Crystal, Space group, Functional, Result
CRuSnY2, "P4/mmm, #123", ML-DFT (r2SCAN), elastic stiffness constant C66 25.3 GPa
MgZn4InAlO8, R3m, ML-DFT (r2SCAN), maximum polar-mode LO frequency ωLO 720 cm⁻¹